Properties predicted by machine learning for materials that may not exist

| compound | space group | system | functional | remark | result |
|---|---|---|---|---|---|
| amorphous SiO2/HfO2 with an oxide layer of 75% Y and 25% Sm | - | - | ML-r2SCAN meta-GGA | a learned potential made the glass; this method failed a lab check; the HfO2 is largely crystalline | threshold voltage shift -0.420 V |
| Sc6HfZr2 | Amm2 | - | ML-r2SCAN meta-GGA | - | bulk modulus K 69 GPa |
| Al2HgTeSe3 | P2_1/m | - | ML-r²SCAN+rVV10 | - | hole effective mass 0.72 m_e |
| WLaSr3N5 | P2_1/m | S_N center | ML-HSE06 hybrid DFT | further charges may be stable | E(0/+) - E_VBM 2.14 eV |
| MnMg3Te4 | P-43m | - | ML-r2SCAN meta-GGA | - | predicted band-gap energy 2.58 eV |
| amorphous HfO2–crystalline Cu3Ni interface | - | - | ML-r2SCAN meta-GGA | a learned potential made the glass; this method failed a lab check | effective work function of the metal on the dielectric 4.50 eV |
| ScB12 contact to ZnS (001) | - | - | ML-r²SCAN with HSE06 band edges | this method failed a lab check | n-type SBH 0.87 eV |
| monolayer MoSi2N4 on ZrC(100) | - | - | ML-r²SCAN+rVV10 with HSE06 band edges | this method failed a lab check | n-type SBH 0.18 eV |
| Na(110) on TiSi(001) (FeB structure) | - | - | ML-r²SCAN+rVV10 | this method failed a lab check | W_sep 1.04 J m⁻² |
| AlCo4Y4 | C2/m | - | ML-r2SCAN meta-GGA | - | room-temperature resistivity 100 μΩ·cm |
| P-4m2 HgCdTe2(001) [zincblende (100)] on Imma Zn2SnO4(101) [spinel (111)] | - | - | ML-r²SCAN+rVV10 | this method failed a lab check | W_sep 0.89 J m⁻² |
| TiCa6O8 | Cmcm | - | ML-r2SCAN meta-GGA | - | modulus of rigidity (G) 71 GPa |
| PtCo | P4/mmm | Co_i diffusion, path: the easiest | ML-r²SCAN on a learned potential's paths | - | activation barrier for hopping 0.45 eV |
| Ru (0001) in contact with YAlO3 (001) | - | - | ML-r²SCAN+rVV10 with HSE06 band edges | - | n-type SBH 3.54 eV |
| Be2(BO3)F | Pbca | - | ML-r2SCAN meta-GGA | - | hole effective mass 4.0 m_e |
| HfNi8Mn3 | R3m | - | ML-r2SCAN meta-GGA | - | modulus of rigidity (G) 87 GPa |
| film of hexagonal BaAgSb (0001) on orthorhombic As2O5 (101), fit 2 | - | - | ML-r²SCAN+rVV10 | this method failed a lab check | W_sep 2.20 J m⁻² |
| Al2FeSi(10-10) surface | P6_3/mmc | - | ML-r2SCAN meta-GGA | - | electron work function 4.42 eV |
| Ce2RuBa3O9 | C2/c | V_Ba^{×} center, under barium-rich conditions | ML-r2SCAN meta-GGA | - | defect formation energy 5.72 eV |
| amorphous Ni31Au35B23P11 | - | - | ML-r2SCAN meta-GGA | a learned potential made the glass; the modulus is about 15% above a fully relaxed glass's | elastic modulus 83 GPa |
| Fm-3m MgO(100) on P-6c2 BaTiSi3O9(0001) | - | - | ML-r²SCAN+rVV10 with HSE06 band edges | - | barrier height for holes going from MgO to BaTiSi3O9 0.45 eV |
| orthorhombic SrZnO2 (101)/tetragonal SnO2 (100) | - | - | ML-r²SCAN+rVV10 with HSE06 band edges | - | barrier height for holes going from SrZnO2 to SnO2 2.12 eV |
| Ir (001) in contact with CaO (110) | - | - | ML-r²SCAN+rVV10 with HSE06 band edges | - | n-type SBH 2.49 eV |
| Rh (111) in contact with WO2 (100) | - | - | ML-r²SCAN+rVV10 | this method failed a lab check | W_sep 2.28 J m⁻² |